Properties predicted by machine learning for possibly hypothetical materials

* PdZn₃ in C2/m: ML-r²SCAN 700–1350 nm absorption cross section per volume of a sphere in water in the small-particle limit 3.36 μm²/μm³
* Zr₂₃.₄Ba₁₄.₉O₆₁.₇ glass: ML-r²SCAN+rVV10 (remark: a learned potential made the glass) cation coordination number (mean) 6.39
* Li3SbS4 in Pmn21: ML-r²SCAN average phonon frequency 246 cm-1
* BaSi₂P₃ in Imm2: ML-r²SCAN Young's modulus 90 GPa
* CrCsP₂Se₃O₄ in C2: ML-r²SCAN+rVV10 mh* (DOS) 5.0 mₑ
* Ag₂Ta₂Ba₂GeSeS₇ in I4̄: ML-r²SCAN+rVV10 elastic tensor component C44 9.1 GPa
* Bi₂Sr₃Ba₃N₂ in P6₃/mmc: ML-r²SCAN+rVV10 Debye-averaged speed of sound 2.44 km s⁻¹
* KFr₃H₄ in I4/mmm: ML-r²SCAN+rVV10 shifted to the HSE06 gap α at 589 nm (direct transitions only) 0.0 per μm